- tetragonal HfPdTh (space group P4/nmm): ML-r²SCAN elastic stiffness C13 88 GPa
- tetragonal Ag2AsSe (space group P4mm): ML-r²SCAN+rVV10 elastic stiffness C13 49 GPa
- MgScPO6 (space group P-31c): ML-r²SCAN elastic stiffness C13 82 GPa
- tetragonal Sr2MgNi4Ir3 (space group P-4m2): ML-r²SCAN elastic stiffness C13 87 GPa